ML-r2SCAN+rVV10 gives the (10-2) surface of BaCHF2 (space group P-1) (from the bulk band edges) an E_vac − E_VBM of 5.04 eV.

ML-r²SCAN predicts that IrInO₄ (space group P2/c) has a plasma frequency of 0.84 eV.

ML-r²SCAN gives cesium calcium fluoride (space group Pm-3m) a clamped-ion dielectric permittivity ε(∞) of 2.25.

ML-r2SCAN+rVV10 predicts that Ca8SbAsP2I4 (space group P-4) has a κL (avg., isotopically pure, 300 K, r2SCAN-BTE) of 1.40 W/m-K.

ML-HSE06 predicts that IrY₂Se (space group R-3m) has a predicted bandgap energy of 0.00 eV.

ML-r2SCAN+rVV10 predicts that the Pbcn rhodium(III) sulfide (100)/Fm-3m potassium chloride (100) interface, coincidence cell 2 (remark: this method failed a lab check) has a separation work of 0.43 J/m2.

ML-r2SCAN+rVV10 predicts that Pnma Co2Si(001) on P63cm GdInO3(10-10) (remark: this method failed a lab check) has a separation work of 1.95 J/m2.

ML-r2SCAN on a learned potential's paths gives nitrogen vacancy diffusion in Cr₃CoN₄ (space group P4/mmm) (path: the easiest) a migration energy of 2.01 eV.

ML-r2SCAN+rVV10 gives a-TaSbS (atomic ratio Ta:Sb:S = 26:50:24) (remark: a learned potential made the glass) a density of 7.53 g/cc.

ML-r²SCAN gives AlCaNaGeO₅ (space group P2₁) a mh* of 3.9 m_0.

ML-r2SCAN+U+rVV10 predicts that Ir₆LaK₃O₁₉(1 1 0) surface (space group Cm) has a specific surface energy of 1.06 J/m2.

ML-r2SCAN+rVV10 predicts that the P6₃/m silicon nitride (11-20)/P4₂/mnm titanium dioxide (110) interface (remark: this method failed a lab check) has a separation work of 1.78 J/m2.